Machine-learning estimates, not calculations

- hexagonal Nb3Te4(10-10) with an A15 Cr3Si(110) overlayer: estimated r2SCAN+rVV10 interfacial work of separation 3 J/m^2
- cubic Laves phase ZrW2(110) with a cubic Laves phase NdPt2(100) overlayer: estimated r2SCAN+rVV10 interfacial work of separation 4.5 J/m^2
- monoclinic Nb2Se3(10-1) with a tetragonal TaRu(110) overlayer: estimated r2SCAN+rVV10 interfacial work of separation 1.9 J/m^2
- cubic GaN(110) with a monoclinic Cu2GeSe3(010) overlayer: estimated r2SCAN+rVV10 interfacial work of separation 1 J/m^2
- tetragonal TiAlN2(001) [rock salt (100)] with a cubic YPt3(100) overlayer: estimated r2SCAN+rVV10 interfacial work of separation 3.8 J/m^2
- P63/mmc Hf2S(10-12) on Fm-3m SrTe(100): estimated r2SCAN+rVV10 (remark: this method failed a lab check: work of separation) interfacial work of separation 1.1 J/m^2
- Pt(001) coating on NbN(110) (rock salt structure): estimated r2SCAN+rVV10 (remark: this method has passed no lab check, and failed one on pairs that react) interfacial work of separation 4 J/m^2
- cubic ZrB12(110) with an orthorhombic V2C(110) overlayer: estimated r2SCAN+rVV10 interfacial work of separation 5.9 J/m^2